Compound; Symmetry; Case; Method; Remark; Result
NbCsCl3; C2/m; -; ML-r2SCAN+U+rVV10 and HSE06; -; electronic permittivity 3.9
Ca3WO6 (010) on K3AuO (110); -; -; ML-r2SCAN+rVV10; this method failed a lab check; work of separation 0.7 J/m²
Be4Zr2Sr3BaO12; R-3m; -; ML-r2SCAN; -; predicted band gap 4.2 eV
Sr9Ba3Sb4Br12; C2; (001)-oriented surface; ML-r2SCAN; -; surface energy 0.3 J/m²
RbBiS2; C2/c; -; ML-r2SCAN+rVV10; -; hole mass 1.4 m_e
melt-quenched amorphous C-Si-W-O (16 at.% Si, 7 at.% W and 6 at.% O, balance C, 3.003 g/cm3); -; -; ML-r2SCAN+rVV10; a learned potential made the glass; formation energy 0.3 eV/atom
Ca5Zr4Ni5Sn6O30; P42/nmc; -; ML-PBEsol+U, on the structure from r2SCAN+U; -; electronic permittivity 4.5
Ti2Si; Pnma; (103)-oriented surface; ML-r2SCAN; -; work function 4.0 eV
CaSi/AlGaN2 (000-1) interface; -; -; ML-r2SCAN with HSE06 band edges; this method failed a lab check; electron barrier 2.1 eV
MgKBO3; P2_13; (110)-oriented surface; ML-r2SCAN; -; ionization energy 4.4 eV
TiAl (101) on top of PbWO4 (101); -; -; ML-r2SCAN+rVV10 with HSE06 band edges; -; electron barrier 1.2 eV
melt-quenched amorphous silicon aluminum calcium oxide (Si0.49Al0.47Ca0.04O1.725); -; -; ML-r2SCAN with HSE06's shift; "a learned potential made the glass; this method failed a lab check"; predicted Tauc gap 6.4 eV
SnRbNa2O2; Pnnm; -; ML-r2SCAN+rVV10; -; hole mass 2.7 m_e
Hg2TeO3; Pma2; -; ML-r2SCAN; -; shear modulus 11 GPa
InScTe3; Pmmm; -; ML-r2SCAN; -; bulk modulus 22 GPa
Al0.125Ga0.875As/In0.125Al0.125Ga0.75As0.9375Sb0.0625 on GaAs(001); -; -; ML-HSE06+SOC; this method failed a lab check; hole barrier from the first layer into the second -0.2 eV